Estimated by a model fitted to DFT

crystal	functional	remark	result
film of cubic Fe (100) on hexagonal CdS (10-10)	estimated r2SCAN+rVV10	this method failed a lab check: work of separation	ideal work of separation (W_sep) 1.35 J/m²
film of tetragonal FePt (001) on hexagonal Sm (0001)	estimated r2SCAN+rVV10	-	ideal work of separation (W_sep) 3.96 J/m²
P4/mmm TiAl(110) on Pm-3m ZrRh3(110)	estimated r2SCAN+rVV10	-	ideal work of separation (W_sep) 4.76 J/m²
film of tetragonal V3B2 (201) on cubic SrTl (100)	estimated r2SCAN+rVV10	-	ideal work of separation (W_sep) 2.12 J/m²
film of tetragonal TaRu (101) on cubic CdSe (100)	estimated r2SCAN+rVV10	this method failed a lab check: work of separation	ideal work of separation (W_sep) 2.17 J/m²
film of cubic PrH2 (110) on orthorhombic ZrPtGe (100)	estimated r2SCAN+rVV10	-	ideal work of separation (W_sep) 2.22 J/m²
film of cubic HfO2 (110) on trigonal Te (10-10)	estimated r2SCAN+rVV10	-	ideal work of separation (W_sep) 0.51 J/m²
Pm-3m HfIr3(100) on Im-3m Li(100)	estimated r2SCAN+rVV10	-	ideal work of separation (W_sep) 3.55 J/m²
film of cubic RhSi (110) on cubic BP (110)	estimated r2SCAN+rVV10	this method failed a lab check: work of separation	ideal work of separation (W_sep) 2.3 J/m²
film of tetragonal Ti4O5 (101) on orthorhombic OsSb2 (010)	estimated r2SCAN+rVV10	this method failed a lab check: work of separation	ideal work of separation (W_sep) 2.46 J/m²
film of cubic VN (100) on cubic Fe3Si (111)	estimated r2SCAN+rVV10	-	ideal work of separation (W_sep) 2.76 J/m²
Ag (001)/MgB-terminated MgB2 (10−14)	estimated r2SCAN+rVV10	this method has passed no lab check, and failed one on pairs that react	separation work 1.99 J/m²
film of trigonal AlAsO4 (01-12) on rhombohedral NaHF2 (01-12)	estimated r2SCAN+rVV10	-	ideal work of separation (W_sep) 0.79 J/m²
film of tetragonal W5Si3 (101) on tetragonal Ti5Te4 (110)	estimated r2SCAN+rVV10	-	ideal work of separation (W_sep) 1.74 J/m²
film of hexagonal PtSb (10-10) on orthorhombic GdScO3 (100)	estimated r2SCAN+rVV10	this method failed a lab check: work of separation	ideal work of separation (W_sep) 0.69 J/m²
film of cubic Nb3Au (100) on cubic InP (100)	estimated r2SCAN+rVV10	this method failed a lab check: work of separation	ideal work of separation (W_sep) 3.32 J/m²
film of cubic Fe4N (100) on W (111) (Im-3m)	estimated r2SCAN+rVV10	-	ideal work of separation (W_sep) 5.64 J/m²
AgMg (110)/Sc2Si2O7 (110)	estimated r2SCAN+rVV10	this method failed a lab check: a work of adhesion's change between two substrates	separation work 0.94 J/m²
film of cubic Bi2Ru2O7 (111) on cubic Nb3Ge (111)	estimated r2SCAN+rVV10	-	ideal work of separation (W_sep) 3.7 J/m²
film of tetragonal Pt2Si (101) on W (111) (Im-3m)	estimated r2SCAN+rVV10	-	ideal work of separation (W_sep) 3.94 J/m²
film of rhombohedral PdCoO2 (0001) on monoclinic NbTe2 (20-1)	estimated r2SCAN+rVV10	-	ideal work of separation (W_sep) 2.43 J/m²
film of cubic TiN (100) on tetragonal ZnIn2Te4 (100)	estimated r2SCAN+rVV10	this method failed a lab check: work of separation	ideal work of separation (W_sep) 0.57 J/m²
film of orthorhombic ScSi (111) on orthorhombic Hf3AlN (001)	estimated r2SCAN+rVV10	-	ideal work of separation (W_sep) 2.38 J/m²
film of hexagonal Mg (10-11) on hexagonal TaB2 (10-11)	estimated r2SCAN+rVV10	-	ideal work of separation (W_sep) 2.06 J/m²
film of orthorhombic ZrSi2 (001) on tetragonal LaSF (001)	estimated r2SCAN+rVV10	this method failed a lab check: work of separation	ideal work of separation (W_sep) 0.95 J/m²
film of cubic Ag (111) on trigonal GeO2 (10-10)	estimated r2SCAN+rVV10	this method failed a lab check: work of separation	ideal work of separation (W_sep) 1.93 J/m²
film of tetragonal Cu2CdGeTe4 (110) on orthorhombic CsS (101)	estimated r2SCAN+rVV10	-	ideal work of separation (W_sep) 0.57 J/m²
film of cubic Rh2P (111) on tetragonal TlInTe2 (110)	estimated r2SCAN+rVV10	this method failed a lab check: work of separation	ideal work of separation (W_sep) 1.5 J/m²
film of cubic LaPb3 (100) on rhombohedral GaF3 (10-14)	estimated r2SCAN+rVV10	this method failed a lab check: work of separation	ideal work of separation (W_sep) 1.59 J/m²
film of orthorhombic BaCu2S2 (101) on tetragonal BaS3 (100)	estimated r2SCAN+rVV10	-	ideal work of separation (W_sep) 1.21 J/m²
film of tetragonal Ta2Se (001) on cubic SrTe (100)	estimated r2SCAN+rVV10	this method failed a lab check: work of separation	ideal work of separation (W_sep) 0.37 J/m²
film of cubic HoTl (111) on cubic Al (100)	estimated r2SCAN+rVV10	-	ideal work of separation (W_sep) 1.9 J/m²